Predictions of a model fitted to DFT for materials that may not exist (not calculations).

junction between GaAs1−xSbx (x = 0.6875) and In0.25Al0.25Ga0.5As, pseudomorphic on InP(001)
functional: ML-HSE06 + spin-orbit coupling
remark: this method failed a lab check
valence band step from In0.25Al0.25Ga0.5As to GaAs0.3125Sb0.6875: 0.63 eV

junction between GaSb and CdS1−xTex (x = 0.0625), pseudomorphic on GaSb(001)
functional: ML-HSE06 + spin-orbit coupling
remark: this method failed a lab check
valence band step from CdS0.9375Te0.0625 to GaSb: 1.56 eV

junction between In0.1875Ga0.8125As0.75Sb0.25 and In0.3125Al0.25Ga0.4375P, pseudomorphic on GaAs(001)
functional: ML-HSE06 + spin-orbit coupling
remark: this method failed a lab check
valence band step from In0.3125Al0.25Ga0.4375P to In0.1875Ga0.8125As0.75Sb0.25: 1.02 eV

InAs0.8125Sb0.1875/AlAs0.125Sb0.875 on GaSb(001)
functional: ML-HSE06 + spin-orbit coupling
remark: this method failed a lab check
valence band step from AlAs0.125Sb0.875 to InAs0.8125Sb0.1875: 0.08 eV

junction between InxAl1−xP (x = 0.8125) and Al0.125Ga0.875As0.5P0.5, pseudomorphic on GaAs(001)
functional: ML-HSE06 + spin-orbit coupling
remark: this method failed a lab check
valence band step from Al0.125Ga0.875As0.5P0.5 to In0.8125Al0.1875P: -0.24 eV

junction between In0.75Ga0.25As0.5Sb0.5 and Zn0.125Cd0.8125Mg0.0625Se, pseudomorphic on GaSb(001)
functional: ML-HSE06 + spin-orbit coupling
remark: this method failed a lab check
valence band step from Zn0.125Cd0.8125Mg0.0625Se to In0.75Ga0.25As0.5Sb0.5: 1.25 eV

junction between MgSe and AlAs1−xSbx (x = 0.5625), pseudomorphic on GaSb(001)
functional: ML-HSE06 + spin-orbit coupling
remark: this method failed a lab check
valence band step from AlAs0.4375Sb0.5625 to MgSe: -1.95 eV

junction between InxGa1−xAs (x = 0.875) and InP, pseudomorphic on In0.25Al0.75As(001)
functional: ML-HSE06 + spin-orbit coupling
remark: this method failed a lab check
valence band step from InP to In0.875Ga0.125As: 0.58 eV

junction between Hg0.25Cd0.75Se0.0625Te0.9375 and ZnxCd1−xTe (x = 0.3125), pseudomorphic on CdTe(001)
functional: ML-HSE06 + spin-orbit coupling
remark: this method failed a lab check
valence band step from Zn0.3125Cd0.6875Te to Hg0.25Cd0.75Se0.0625Te0.9375: 0.06 eV

junction between InxAl1−xN (x = 0.1875) and AlxGa1−xN (x = 0.6875), pseudomorphic on In0.1875Al0.8125N(0001)
functional: ML-HSE06 + spin-orbit coupling
remark: this method failed a lab check
valence band step from Al0.6875Ga0.3125N to In0.1875Al0.8125N: 0.07 eV

junction between Hg0.3125Zn0.5Mg0.1875Se and AlxGa1−xAs (x = 0.3125), pseudomorphic on GaAs(110)
functional: ML-HSE06 + spin-orbit coupling
remark: this method failed a lab check
valence band step from Al0.3125Ga0.6875As to Hg0.3125Zn0.5Mg0.1875Se: -0.46 eV

junction between Ge and GaAs1−xPx (x = 0.4375), pseudomorphic on GaAs(110)
functional: ML-HSE06 + spin-orbit coupling
remark: this method failed a lab check
valence band step from GaAs0.5625P0.4375 to Ge: 0.72 eV